Values estimated by a neural network for materials that may not exist

ML-DD-r2SCANH with spin-orbit coupling run on Ag2AlGaS4 [I-4] finished: DD-r²SCANH Eg(min. direct) − Eg(fundamental) = 0.01 eV
ML-r2SCAN meta-GGA run on SrMgPt [P4/nmm] finished: Poisson's ratio = 0.29
ML-r2SCAN meta-GGA run on Ru2Pt4YCa [#187], neutral Pt vacancy defect, Pt-rich finished: change in net magnetic moment = 0.0 μ_B
ML-r2SCAN meta-GGA run on Rh4Fe3In10Al3Ba6 [#160] finished: slope of ln(magnetic moment) vs. ln(volume) = 0.5
ML-r2SCAN+rVV10 and r2SCAN run on Zn3Ca3Se2O4 [#164] finished: conduction-band polaron mass = 0.29 m_e
ML-r2SCAN meta-GGA run on MgHf7 [#123] finished: ħω of the lowest plasmon = 17 eV
ML-HSE06 + spin-orbit coupling run on junction between InAlSb (In content 18.75%) and Al0.75Ga0.25As0.4375Sb0.5625, coherently strained to (001)-oriented In0.1875Ga0.8125As finished: predicted band gap of the second layer = 1.2 eV
ML-r2SCAN meta-GGA run on Ir6SnAg2Ti2ScSr6 [#63] finished: visible light transmission (VLT) through a 10 nm film = 30 %
ML-r2SCAN meta-GGA run on amorphous TiNiNaP (atomic ratio Ti:Ni:Na:P = 18:13:13:56) (remark: a learned potential made the glass) finished: average coordination number = 8
ML-r2SCAN with HSE06 band edges run on cubic spinel zinc thioaluminate, Li-for-Zn substitution, defect formation energy minimized over growth conditions (remark: further charges may be stable) finished: formation energy in the -1 charge state with the Fermi level at the valence band maximum = 1.6 eV
ML-r2SCAN meta-GGA run on ThUGe4Ir4 [#129] finished: bandwidth of hyperbolic dispersion = 0.00 eV
ML-r2SCAN+rVV10 run on Ca2PdAgSb4 [P-4m2] finished: imaginary dielectric function ε2 (interband only) at 1.25 eV = 16